Task: estimate the ML-r2SCAN+rVV10 with HSE06 band edges result for rhombohedral Bi(01$\bar{1}$2)/cubic BaS(100) (remark: this method failed a lab check).
Answer: n-type Schottky barrier height 1.4 eV

Task: estimate the ML-r2SCAN+rVV10 with HSE06 band edges result for Pm-3m HfIr3(110) on P4/nmm BiOCl(001) (remark: this method failed a lab check).
Answer: n-type Schottky barrier height -0.3 eV

Q: What does ML-r2SCAN+rVV10 with HSE06 band edges give for hexagonal Zr(0001)/tetragonal SrWO$_{4}$(001) (remark: this method failed a lab check)?
A: The n-type Schottky barrier height is 0.9 eV.

Q: What does ML-r2SCAN+rVV10 with HSE06 band edges give for P6/mmm YSi2(10-11) on P63/mmc GaSe(0001) (remark: this method failed a lab check)?
A: The n-type Schottky barrier height is 0.3 eV.

Task: estimate the ML-r2SCAN+rVV10 with HSE06 band edges result for Fm-3m NbN(100) on Pnma SrHfO3(010) (remark: this method failed a lab check).
Answer: n-type Schottky barrier height 1.3 eV

Q: What does ML-r2SCAN+rVV10 with HSE06 band edges give for hexagonal TiB$_{2}$(10$\bar{1}$2)/cubic ZnSe(110) (remark: this method failed a lab check)?
A: The n-type Schottky barrier height is 0.6 eV.

Task: estimate the ML-r2SCAN+rVV10 with HSE06 band edges result for hexagonal C(0001)/tetragonal InGaSb$_{2}$(100) [zincblende (110)] (remark: this method failed a lab check).
Answer: n-type Schottky barrier height 0.2 eV

Q: What does ML-r2SCAN+rVV10 with HSE06 band edges give for hexagonal Ru(10$\bar{1}$1)/monoclinic CaGa$_{4}$O$_{7}$(110) (remark: this method failed a lab check)?
A: The n-type Schottky barrier height is 1.0 eV.

Q: What does ML-r2SCAN+rVV10 with HSE06 band edges give for P42/mnm Ti2N(210) on Pn-3m SiC2N4(111) (remark: this method failed a lab check)?
A: The n-type Schottky barrier height is 2.4 eV.

Q: What does ML-r2SCAN+rVV10 with HSE06 band edges give for cubic HoTl(111)/orthorhombic InGaN$_{2}$(100) [wurtzite (11-20)] (remark: this method failed a lab check; 4f levels left out)?
A: The n-type Schottky barrier height is 0.0 eV.

Task: estimate the ML-r2SCAN+rVV10 with HSE06 band edges result for Fm-3m TiN(100) on Fm-3m Li3Sb(111) (remark: this method failed a lab check).
Answer: n-type Schottky barrier height 0.7 eV

Task: estimate the ML-r2SCAN+rVV10 with HSE06 band edges result for cubic ScPd$_{3}$(111)/tetragonal CdZnTe$_{2}$(112) [zincblende (110)] (remark: this method failed a lab check).
Answer: n-type Schottky barrier height 0.6 eV